Sr<sub>4</sub>P<sub>2</sub>O (001) grown on Sr<sub>3</sub>BiN (110), coincidence cell 2 by ML-r2SCAN+rVV10 with HSE06 band edges => valence band discontinuity ΔE<sub>v</sub> (positive if higher in Sr<sub>4</sub>P<sub>2</sub>O) -1.37 eV
LuB<sub>2</sub>/H-terminated diamond (001) stack by ML-r²SCAN => interface energy per unit area 2.42 J/m^2
Cd (0001)/Sc<sub>2</sub>Si<sub>2</sub>O<sub>7</sub> (110) (thortveitite structure) interface by ML-r2SCAN+rVV10 with HSE06 band edges => n-type Schottky barrier height 1.62 eV
junction between Al<sub>x</sub>Ga<sub>1−x</sub>Sb (x = 0.125) and In<sub>x</sub>Ga<sub>1−x</sub>Sb (x = 0.125), (001) orientation, at the in-plane lattice constant of AlAs by ML-HSE06 + SOC (remark: this method failed a lab check) => valence band discontinuity ΔE<sub>v</sub> (positive if higher in Al<sub>0.125</sub>Ga<sub>0.875</sub>Sb) -0.11 eV
Al (111) contact to TaON (100) by ML-r2SCAN+rVV10 with HSE06 band edges (remark: this method failed a lab check) => n-type Schottky barrier height 0.34 eV
MnAsSe<sub>3</sub> in bilayer form by ML-r2SCAN+rVV10 (remark: this method failed a lab check) => W<sub>sep</sub> 0.287 J/m^2
non-crystalline SiTiO<sub>x</sub>N<sub>y</sub> (Si:Ti = 95:5, O:N = 74:26) by ML-r²SCAN (remark: a learned potential made the glass) => formation energy per atom -2.35 eV per atom
amorphous Al28Zr27Ca23Ti22 oxide by ML-r2SCAN+rVV10 (remark: a learned potential made the glass) => formation energy per atom -3.42 eV per atom
InP/AlAs on In0.25Ga0.75As(001) by ML-HSE06 + SOC (remark: this method failed a lab check) => conduction band discontinuity ΔE<sub>c</sub> (positive if higher in AlAs) 0.32 eV
crystalline HfTiN<sub>2</sub>/ZrO<sub>2</sub> gate stack, with 4.5 O/nm² at the interface by ML-r²SCAN (remark: a learned potential made the glass) => rigid work of separation 5.26 J/m^2
F-43m InP(110) on Pnma GdAlO3(001) by ML-r2SCAN+rVV10 with HSE06 band edges (remark: 4f levels left out) => valence band discontinuity ΔE<sub>v</sub> (positive if higher in InP) 2.68 eV
InGaAs<sub>2</sub> (112) [zincblende (110)] covered by NiSi (111) by ML-r2SCAN+rVV10 (remark: this method failed a lab check) => ideal work of separation 1.70 J/m^2
MoGe<sub>2</sub>N<sub>4</sub>(0001) slab (P6<sub>3</sub>/mmc) by ML-r2SCAN+rVV10 => VBM depth below vacuum 5.48 eV
Hf-Nb-Ru compound Hf<sub>3</sub>NbRu<sub>4</sub> (Pmmm) by ML-r²SCAN => shear modulus 95 GPa
bilayer Zn2Al2Te5 by ML-r2SCAN+rVV10 (remark: this method failed a lab check) => W<sub>sep</sub> 0.265 J/m^2
Ca<sub>6</sub>Gd<sub>4</sub>As<sub>6</sub>Se<sub>3</sub>(151) slab (C2/m) by ML-r²SCAN => VBM depth below vacuum 4.00 eV
potassium niobium oxide (KNb<sub>3</sub>O<sub>8</sub>) (Cmmm), Nb–K antisite pair, charge: 0 by ML-r²SCAN => close anti-site pair energy 4.23 eV
lithium scandium oxide (LiScO<sub>2</sub>) (R-3m) by ML-r2SCANh => clamped-ion dielectric permittivity ε(∞) 3.69
Sr2SnS3 (C2/c), (221) surface by ML-r2SCAN+rVV10 => surface energy γ 0.47 J/m^2
Sm<sub>2</sub>Eu<sub>3</sub>Cr<sub>5</sub>H<sub>5</sub>O<sub>25</sub> (P2<sub>1</sub>/c) by ML-r²SCAN (remark: 4f levels left out) => estimated band-gap energy 0.46 eV
rubidium scandium hafnium nitride (RbScHf<sub>3</sub>N<sub>5</sub>) (R3m) by ML-r²SCAN => estimated band-gap energy 0.00 eV
MgO<sub>2</sub>H<sub>2</sub> (0001) grown on La<sub>4</sub>O<sub>4</sub>Se<sub>3</sub> (100) by ML-r2SCAN+rVV10 with HSE06 band edges => valence band discontinuity ΔE<sub>v</sub> (positive if higher in MgO<sub>2</sub>H<sub>2</sub>) -2.08 eV
Gd-Hf-Sr compound GdHfSr (P4/nmm) by ML-r²SCAN => bulk modulus B 28.8 GPa
RuAl (110)/Ga<sub>2</sub>O<sub>3</sub> (01−12) (corundum structure) interface by ML-r2SCAN+rVV10 (remark: this method failed a lab check) => ideal work of separation 1.92 J/m^2
kesterite-type Cu<sub>2</sub>HgSnSe<sub>4</sub> by ML-r2SCAN+rVV10 => shear modulus 21.2 GPa
Si/Si on Si0.25Ge0.75(001) by ML-HSE06 + SOC (remark: this method failed a lab check) => valence band discontinuity ΔE<sub>v</sub> (positive if higher in the first layer) 0.00 eV
BaO<sub>2</sub> (001) covered by BaAu<sub>2</sub>P<sub>4</sub> (001) by ML-r2SCAN+rVV10 (remark: this method failed a lab check) => ideal work of separation 0.76 J/m^2
ZrS<sub>3</sub> monolayer on a TaC (100) electrode by ML-r2SCAN+rVV10 => unrelaxed W<sub>sep</sub> 0.85 J/m^2
TiAl<sub>2</sub>/Si (111) stack by ML-r2SCAN with HSE06 band edges (remark: this method failed a lab check) => n-type Schottky barrier height 0.34 eV
In<sub>9</sub>CoTeSe<sub>13</sub> (P2<sub>1</sub>3) by ML-r²SCAN => bulk modulus B 28.9 GPa
ScGeBO<sub>5</sub> (P6<sub>3</sub>/mmc) by ML-r²SCAN (remark: without LO-TO splitting) => highest optical phonon frequency at Γ 1216 cm⁻¹
scandium tantalum carbide (ScTa<sub>5</sub>C<sub>4</sub>) (C2/m), (11-2) slab by ML-RPBE => E<sub>ad</sub> of O using RPBE -2.85 eV